Neural-network predictions for known or invented materials (not calculations):

With ML-r²SCAN, we obtain for PtThN2 (space group P4/mmm) an energy of cohesion of 6.4 eV/atom.
Calculations on Mn5Ge7Sb4O30 (space group P-421m) with ML-r²SCAN yield an energy of cohesion of 4.9 eV/atom.
With ML-r²SCAN+rVV10, we obtain for monoclinic Al1 As1 Se4 (space group P2/c, #13) an energy of cohesion of 3.3 eV/atom.
Calculations on triclinic Se2 Sn1 Ta1 Te1 (space group P-1, #2) with ML-r²SCAN yield an energy of cohesion of 4.3 eV/atom.
With ML-r²SCAN, we obtain for Ru4Nb13Se44 (space group I-4) an energy of cohesion of 4.4 eV/atom.
Calculations on monoclinic K2 Mo2 O7 (space group C2/m, #12) with ML-r²SCAN+rVV10 yield an energy of cohesion of 5.3 eV/atom.
Calculations on tetragonal Cl4 Cs2 Se1 (space group P4/mmm, #123) with ML-r²SCAN yield an energy of cohesion of 2.8 eV/atom.
Calculations on CsIrO2 (space group C2/c) with ML-r²SCAN+rVV10 yield an energy of cohesion of 4.7 eV/atom.
Calculations on monoclinic Mg1 Mn1 O5 Si1 (space group C2/c, #15) with ML-r²SCAN yield an energy of cohesion of 5.6 eV/atom.
Calculations on Al2AsP2 (space group C2/m) with ML-r²SCAN yield an energy of cohesion of 3.8 eV/atom.
Calculations on triclinic C22H22VN8O6S2 (space group P-1, #2) with ML-r²SCAN+rVV10 yield an energy of cohesion of 4.9 eV/atom.
With ML-r²SCAN, we obtain for rhombohedral In6 Mn1 V7 (space group R-3, #148) an energy of cohesion of 3.6 eV/atom.
Calculations on trigonal K2 O8 P2 Zr1 (space group P-3, #147) with ML-r²SCAN yield an energy of cohesion of 5.7 eV/atom.
With ML-r²SCAN, we obtain for hexagonal In1 N3 Si2 (space group P-6m2, #187) an energy of cohesion of 5.2 eV/atom.
With ML-r²SCAN, we obtain for Ir3Pd4Pt2Rh15 (space group Cmm2) an energy of cohesion of 5.4 eV/atom.
With ML-r²SCAN, we obtain for orthorhombic Hf1 Mg6 Zn5 (space group Immm, #71) an energy of cohesion of 2.1 eV/atom.
With ML-r²SCAN, we obtain for monoclinic Au2 N1 Sc1 Sr6 (space group P21/c, #14) an energy of cohesion of 3.2 eV/atom.
With ML-r²SCAN+rVV10, we obtain for monoclinic Bi1 Rb3 S6 U2 (space group C2/m, #12) an energy of cohesion of 4.5 eV/atom.
With ML-r²SCAN, we obtain for monoclinic Hf3 In18 S10 Se9 (space group Cm, #8) an energy of cohesion of 3.7 eV/atom.
Calculations on orthorhombic C1 Ca1 Ge1 Mo2 (space group Cmcm, #63) with ML-r²SCAN yield an energy of cohesion of 5.3 eV/atom.
Calculations on monoclinic Li1 Sb1 Se2 (space group C2/c, #15) with ML-r²SCAN+rVV10 yield an energy of cohesion of 3.2 eV/atom.
With ML-r²SCAN, we obtain for orthorhombic Ni2 Ta3 W1 (space group Fmm2, #42) an energy of cohesion of 7.0 eV/atom.
Calculations on tetragonal Ag2 Au6 La4 Y1 Zn1 (space group P-421m, #113) with ML-r²SCAN yield an energy of cohesion of 4.1 eV/atom.
Calculations on tetragonal B2 Ca1 N4 Sn1 (space group I-42m, #121) with ML-r²SCAN yield an energy of cohesion of 5.3 eV/atom.
With ML-r²SCAN+rVV10, we obtain for monoclinic Br6 K1 Sb1 Tl2 (space group P21/c, #14) an energy of cohesion of 2.8 eV/atom.
With ML-r²SCAN, we obtain for tetragonal Co1 Ir1 Sc4 (space group P4/mmm, #123) an energy of cohesion of 5.1 eV/atom.
Calculations on monoclinic Al1 F4 S1 Sm1 (space group C2/m, #12) with ML-r²SCAN+rVV10 yield an energy of cohesion of 5.8 eV/atom.
With ML-r²SCAN, we obtain for AlGe2As3 (space group P-6m2) an energy of cohesion of 3.5 eV/atom.
With ML-r²SCAN+rVV10, we obtain for rhombohedral I3 In1 Sn1 (space group R3c, #161) an energy of cohesion of 2.6 eV/atom.
Calculations on tetragonal Ca1 Cs1 Ge4 Si4 (space group P4/mmm, #123) with ML-r²SCAN yield an energy of cohesion of 3.8 eV/atom.
Calculations on In36RhBi35O (space group Cm) with ML-r²SCAN yield an energy of cohesion of 2.5 eV/atom.
Calculations on orthorhombic B2 Cu1 Rh1 (space group Amm2, #38) with ML-r²SCAN yield an energy of cohesion of 5.5 eV/atom.